Approximate values from a learned model for real and hypothetical materials (not first-principles results).

Q: What does ML-r2SCAN give for ZnFe₂C(0001) surface (space group P6₃/mmc)?
A: The surface energy per unit area is 1.78 J/m².

Task: estimate the ML-r2SCAN+rVV10 result for CdHoKSe₆S₂(001) surface (space group P1).
Answer: surface energy per unit area 0.27 J/m²